formula  symmetry  method  remark  result
Cu(100) (Fm-3m) contact to TaRuSb(100) (F-43m)  -  ML-r2SCAN+rVV10 with HSE06 band edges  this method failed a lab check  Schottky barrier Φn 0.51 eV
Mg4Nb2RuSe2O9  P21/c, no. 14  ML-r2SCAN+rVV10  -  bulk modulus 130 GPa